Machine-learning estimates, not calculations

With surrogate hybrid DFT (HSE06), we obtain for the Cu–F complex (Cu_i–F_i) in diamond cubic silicon (Fd-3m, no. 227) a pairing energy (positive = bound) for Cu_i^+ + F_i^+ ⇌ (Cu_i-F_i)^2+ of -0.2 eV.

With surrogate hybrid DFT (HSE06), we obtain for the Cd–F complex (Cd_C–F_C) in 4H-silicon carbide (P63mc, no. 186) a pairing energy (positive = bound) for Cd_C^- + F_C^+ ⇌ (Cd_C-F_C)^0 of 2.41 eV.

Calculations on P on O's site next to Zr on In's site in bixbyite In2O3 (Ia-3) with estimated hybrid DFT (HSE06) yield a pairing energy (positive = bound) for neutral pair from neutral constituents of 0.9 eV.

Calculations on B on Zr's site next to a vacancy of Zr in HfZrO4 (Pc) (an ordered alloy) with ML-hybrid DFT (HSE06) yield a pairing energy (positive = bound) for B_Zr^- + V_Zr^0 ⇌ (B_Zr-V_Zr)^- of 1.07 eV.

With ML-estimated hybrid DFT (HSE06), we obtain for the Al–Be complex (Al_Si–Be_Si) in β-silicon nitride (P63/m, no. 176) a pairing energy (positive = bound) for EF at the VBM of 0.68 eV.

With ML-hybrid DFT (HSE06), we obtain for B on Hf's site next to Si on Hf's site in HfO2 (Pca21) a pairing energy (positive = bound) for B_Hf^0 + Si_Hf^0 ⇌ (B_Hf-Si_Hf)^0 of 0.98 eV.

With surrogate hybrid DFT (HSE06), we obtain for Br on O's site next to N on O's site in Cu2O (Pn-3m) a pairing energy (positive = bound) for Br_O^+ + N_O^0 ⇌ (Br_O-N_O)^+ of 0.2 eV.

With ML-hybrid DFT (HSE06), we obtain for the C–vacancy complex (C_O–V_Al) in α-aluminium oxide a pairing energy (positive = bound) for neutral pair from neutral constituents of 7.72 eV.

Calculations on the C–Be complex (C_Ga–Be_i) in monoclinic gallia with estimated hybrid DFT (HSE06) yield a pairing energy (positive = bound) for neutral pair from neutral constituents of 2.23 eV.

With ML-hybrid DFT (HSE06), we obtain for the Ag–Mg complex (Ag_Ga–Mg_Ga) in wurtzite gallium(III) nitride (P63mc, no. 186) a pairing energy (positive = bound) for Ag_Ga^0 + Mg_Ga^- ⇌ (Ag_Ga-Mg_Ga)^- of 0.17 eV.

Calculations on C on As's site next to interstitial vanadium (V, which isn't a vacancy) in zinc-blende GaAs (F-43m) with surrogate hybrid DFT (HSE06) yield a pairing energy (positive = bound) for C_As^- + vanadium_i^2+ ⇌ (C_As-vanadium_i)^+ of 0.86 eV.

Calculations on the Nb–Be complex (Nb_In–Be_i) in InGaZnO4 (IGZO) (P2/m, no. 10) (an ordered alloy) with ML-estimated hybrid DFT (HSE06) yield a pairing energy (positive = bound) for EF at midgap of -1.13 eV.

With ML-hybrid DFT (HSE06), we obtain for the Hf–Si complex (Hf_Ga–Si_Ga) in zinc-blende gallium(III) phosphide (F-43m, no. 216) a pairing energy (positive = bound) for Hf_Ga^+ + Si_Ga^+ + 2 e⁻ ⇌ (Hf_Ga-Si_Ga)^0 of -0.21 eV.

With surrogate hybrid DFT (HSE06), we obtain for the Be–Ca complex (Be_Zn–Ca_Zn) in zincite (zinc(II) oxide) a pairing energy (positive = bound) for Be_Zn^+ + Ca_Zn^0 ⇌ (Be_Zn-Ca_Zn)^+ of 0.32 eV.

Calculations on the In–Na complex (In_B–Na_i) in h-boron nitride with ML-predicted hybrid DFT (HSE06) yield a pairing energy (positive = bound) for In_B^- + Na_i^0 ⇌ (In_B-Na_i)^- of 3.13 eV.

Calculations on Ca on Zr's site next to a vacancy of Zr in monoclinic ZrO2 (P21/c) with surrogate hybrid DFT (HSE06) yield a pairing energy (positive = bound) for Ca_Zr^0 + V_Zr^0 ⇌ (Ca_Zr-V_Zr)^0 of 1.23 eV.

With ML-estimated hybrid DFT (HSE06), we obtain for the Ge–P complex (Ge_Al–P_N) in wurtzite aluminum nitride a pairing energy (positive = bound) for neutral pair from neutral constituents of 0.91 eV.

With surrogate hybrid DFT (HSE06), we obtain for the B–Te complex (B_Ga–Te_As) in CuAu-type In0.5Ga0.5As (an ordered alloy) a pairing energy (positive = bound) for B_Ga^0 + Te_As^+ ⇌ (B_Ga-Te_As)^+ of 0 eV.

Calculations on Be on Ge's site next to interstitial H in diamond-cubic Ge (Fd-3m) with ML-predicted hybrid DFT (HSE06) yield a pairing energy (positive = bound) for Be_Ge^2- + H_i^+ ⇌ (Be_Ge-H_i)^- of 1.12 eV.

Calculations on the Cd–Ge complex (Cd_La–Ge_La) in hexagonal lanthanum(III) oxide (P-3m1, no. 164) with ML-predicted hybrid DFT (HSE06) yield a pairing energy (positive = bound) for Cd_La^0 + Ge_La^+ ⇌ (Cd_La-Ge_La)^+ of 0.44 eV.

Calculations on the N–Sc complex (N_Te–Sc_Zn) in zinc-blende ZnTe with surrogate hybrid DFT (HSE06) yield a pairing energy (positive = bound) for EF at the VBM of 0.78 eV.